# Estimates from a network trained on simulations for real and hypothetical materials (not first-principles results)

## Zr3Ta4Mn5VCoRe5 (P4mm)
ML-r2SCAN meta-GGA results
LSPR quality factor −ε′/ε″ (λ = 633 nm): 0.00

## CaPt4P2 (P4_2/mnm)
ML-r2SCAN meta-GGA results
LSPR quality factor −ε′/ε″ (λ = 633 nm): 0.14

## YSn2Ge (P4/mmm)
ML-r2SCAN meta-GGA results
LSPR quality factor −ε′/ε″ (λ = 633 nm): 0.76

## ThIrAgZn (R3m)
ML-r2SCAN meta-GGA results
LSPR quality factor −ε′/ε″ (λ = 633 nm): 0.19

## HfMnB8W6 (P-3)
ML-r2SCAN meta-GGA results
LSPR quality factor −ε′/ε″ (λ = 633 nm): 0.12

## La8Al2Bi (C2/m)
ML-r2SCAN meta-GGA results
LSPR quality factor −ε′/ε″ (λ = 633 nm): 0.32

## Cs6Pd2Mg (Immm)
ML-r2SCAN meta-GGA results
LSPR quality factor −ε′/ε″ (λ = 633 nm): 0.23

## Sr3Pd4Sn2 (C2/m)
ML-r2SCAN meta-GGA results
LSPR quality factor −ε′/ε″ (λ = 633 nm): 0.48

## Ta4GaC2As (P-6m2)
ML-r2SCAN meta-GGA results
LSPR quality factor −ε′/ε″ (λ = 633 nm): 0.01

## LaScTi2 (P4/mmm)
ML-r2SCAN meta-GGA results
LSPR quality factor −ε′/ε″ (λ = 633 nm): 0.29

## Ba3Pt2Al9 (P2/c)
ML-r2SCAN meta-GGA results
LSPR quality factor −ε′/ε″ (λ = 633 nm): 0.04

## Mg2Zn5Cd15Ni4 (P-4m2)
ML-r2SCAN meta-GGA results
LSPR quality factor −ε′/ε″ (λ = 633 nm): 0.58